Machine-learning estimates, not calculations

Calculations on silicon replacing oxygen adjacent to lithium at an interstitial site in wurtzite zinc oxide [P6_3mc] with estimated HSE06 yield a complex binding energy for Si_{O}[+2] + Li_{i}[+1] ⇌ (Si_{O}-Li_{i})[+3] (energy released on pairing) of -0.36 eV.